Estimates for ideal, clean interfaces

With estimated r2SCAN+rVV10, we obtain for Fm-3m Co(111) on C2/m TiO(001) a work of separation of 2.97 J/m². With estimated r2SCAN+rVV10, we obtain for the LiGa(111)/RuTe2(111) interface (remark: this method failed a lab check: work of separation) a work of separation of 1.63 J/m². With estimated r2SCAN+rVV10, we obtain for P-62m Pt2Ge(10-10) on P6/mmm YbSi2(11-20) a work of separation of 3.24 J/m². With estimated r2SCAN+rVV10, we obtain for Pm-3m KMgF3(110) on P63/m Si3N4(10-10) a work of separation of 1.08 J/m². With estimated r2SCAN+rVV10, we obtain for Fd-3m LuIr2(100) on I4/mmm TiAl3(112) a work of separation of 4.17 J/m². With estimated r2SCAN+rVV10, we obtain for the hexagonal NbN(10-10)/InPS4(100) interface (remark: this method failed a lab check: work of separation) a work of separation of 0.27 J/m². Calculations on the Ni(111)/AgGaTe2(110) interface with estimated r2SCAN+rVV10 (remark: this method failed a lab check: work of separation) yield a work of separation of 1.71 J/m². Calculations on the WC(11-20)/hexagonal ZnS(10-10) [4H polytype] interface with estimated r2SCAN+rVV10 (remark: this method failed a lab check: work of separation) yield a work of separation of 1.56 J/m². Calculations on the Ni3Ge(100)/Au(111) interface with estimated r2SCAN+rVV10 yield a work of separation of 3.68 J/m². With estimated r2SCAN+rVV10, we obtain for the LaS(100)/ScNi2(111) interface a work of separation of 2.26 J/m². With estimated r2SCAN+rVV10, we obtain for the YPd3(100)/Cu3TaTe4(100) interface (remark: this method failed a lab check: work of separation) a work of separation of 1.76 J/m². With estimated r2SCAN+rVV10, we obtain for Fd-3m LaRu2(111) on F-43m CdTe(100) (remark: this method failed a lab check: work of separation) a work of separation of 1.93 J/m². With estimated r2SCAN+rVV10, we obtain for Fm-3m PaN(100) on Pm-3m KMgH3(100) (remark: this method failed a lab check: work of separation) a work of separation of 0.4 J/m². Calculations on the TiW(111) [bcc (111)]/ThIr5(11-21) interface with estimated r2SCAN+rVV10 yield a work of separation of 5.24 J/m². With estimated r2SCAN+rVV10, we obtain for I4/mcm W2B(101) on Pnma Cr3C2(001) a work of separation of 5.35 J/m². Calculations on the K3OI(100)/cubic ZnS(110) interface with estimated r2SCAN+rVV10 yield a work of separation of 0.96 J/m².